Estimated by a model fitted to DFT

| formula | theory | remark | work of separation [J/m²] |
|---|---|---|---|
| P6/mmm LaCu$_2$(10$\bar{1}$0) with a P6$_3$/mmc VP(10$\bar{1}$0) overlayer | surrogate r2SCAN+rVV10 | - | 2.66 |
| P63/mmc Co(10-11) on Fm-3m CrN(100) | surrogate r2SCAN+rVV10 | this method failed a lab check: work of separation | 2.2 |
| P3$_2$21 SiO$_2$(10$\bar{1}$1) with a Fm$\bar{3}$m Li$_2$Se(110) overlayer | surrogate r2SCAN+rVV10 | - | 1.57 |
| Cmcm ScSi(001) with a P6$_3$/mmc Ti$_3$AlC$_2$(0001) overlayer | surrogate r2SCAN+rVV10 | - | 3.13 |
| Cmcm V2B3(010) on I-42m Cu2CdSiTe4(001) | surrogate r2SCAN+rVV10 | this method failed a lab check: work of separation | 1.95 |
| P63/mmc WB2(0001) on Pbcn CaNb2O6(010) | surrogate r2SCAN+rVV10 | this method failed a lab check: work of separation | 2.11 |
| Ir(001) coating on Mo$_2$N(100) | surrogate r2SCAN+rVV10 | this method has passed no lab check, and failed one on pairs that react | 4.75 |
| Fm$\bar{3}$m RbBr(100) with a Pm$\bar{3}$m LaPb$_3$(110) overlayer | surrogate r2SCAN+rVV10 | this method failed a lab check: work of separation | 0.4 |
| Ni(001) on HfC(001) (rock salt structure) | surrogate r2SCAN+rVV10 | this method has passed no lab check, and failed one on pairs that react | 3.25 |
| P3112 V6C5(0001) on P63/mmc Al5C3N(0001) | surrogate r2SCAN+rVV10 | this method failed a lab check: work of separation | 2.25 |
| F$\bar{4}$3m YNiSb(110) with a R$\bar{3}$m CaCN$_2$(01$\bar{1}$2) overlayer | surrogate r2SCAN+rVV10 | - | 1.05 |
| Fm$\bar{3}$m GeTe(110) with a P$\bar{4}$m2 AlInAs$_2$(100) [zincblende (110)] overlayer | surrogate r2SCAN+rVV10 | - | 0.87 |
| Ta(110) coating on diamond-type C(110) | surrogate r2SCAN+rVV10 | this method failed its lab check | 6.03 |
| Pm$\bar{3}$m Sr$_3$SnO(100) with a P6$_3$/mmc WB$_2$(0001) overlayer | surrogate r2SCAN+rVV10 | - | 2.21 |
| R$\bar{3}$c NdAlO$_3$(10$\bar{1}$4) with a Fm$\bar{3}$m CoSi$_2$(110) overlayer | surrogate r2SCAN+rVV10 | this method failed a lab check: work of separation | 1.59 |
| I4/m Zr5Te4(110) on Fm-3m LaN(100) | surrogate r2SCAN+rVV10 | this method failed a lab check: work of separation | 1.37 |
| Pm-3m TiRu(110) on P-31m Ta2N(10-10) | surrogate r2SCAN+rVV10 | - | 4.28 |
| Pm$\bar{3}$m K$_3$AuO(110) with a P$\bar{6}$m2 WC(10$\bar{1}$0) overlayer | surrogate r2SCAN+rVV10 | this method failed a lab check: work of separation | 0.75 |
| Fd$\bar{3}$m MgAl$_2$O$_4$(100) with a Pm$\bar{3}$m UO$_3$(110) overlayer | surrogate r2SCAN+rVV10 | - | 2.12 |
| Pm$\bar{3}$m Ni$_3$Si(100) with a Pbcn Mo$_2$C(111) overlayer | surrogate r2SCAN+rVV10 | - | 4.72 |
| Pmn21 AgCd2GaS4(100) on Pmn21 Ag3PS4(100) | surrogate r2SCAN+rVV10 | - | 0.67 |
| P4/mmm TiAl(101) on Fm-3m Rb2O(111) | surrogate r2SCAN+rVV10 | this method failed a lab check: work of separation | 0.48 |
| P4mm PbTiO$_3$(210) with a Cmcm ZrSi(010) overlayer | surrogate r2SCAN+rVV10 | this method failed a lab check: work of separation | 1.46 |
| P6$_3$/mmc Ta$_4$AlC$_3$(0001) with a Fd$\bar{3}$m YPt$_2$(110) overlayer | surrogate r2SCAN+rVV10 | - | 4.18 |
| Cmc21 Zn2PN3(100) on Pnma SrCaSi(001) | surrogate r2SCAN+rVV10 | - | 1.46 |
| P4$_2$/mnm MoO$_2$(100) with a P4/mcc TaTe$_4$(100) overlayer | surrogate r2SCAN+rVV10 | - | 0.35 |
| Sn(100) on ZrSi(111) (FeB structure) | surrogate r2SCAN+rVV10 | this method has passed no lab check, and failed one on pairs that react | 1.64 |
| Be(0001) coating on TaN-terminated ε-TaN-type TaN(11$\bar{2}$1) | surrogate r2SCAN+rVV10 | this method has passed no lab check, and failed one on pairs that react | 2.87 |
| I41md NbP(001) on Fm-3m RbCl(100) | surrogate r2SCAN+rVV10 | this method failed a lab check: work of separation | 0.53 |
| Pm$\bar{3}$m ErMg(111) with a Cmcm BaPd(010) overlayer | surrogate r2SCAN+rVV10 | - | 1.35 |
| Pm$\bar{3}$m CoGa(110) with a Cmcm Zr$_3$AlN(021) overlayer | surrogate r2SCAN+rVV10 | - | 3.62 |
| P6$_3$/mmc Dy(10$\bar{1}$1) with a Fd$\bar{3}$m ScNi$_2$(111) overlayer | surrogate r2SCAN+rVV10 | - | 3.22 |